- trigonal CdVAsO6 (P-31c): ML-r²SCAN shifted to the HSE06 gap n(0) 2.30
- triclinic FeZrF6 (P-1): ML-r²SCAN+U shifted to the HSE06 gap n(0) 1.488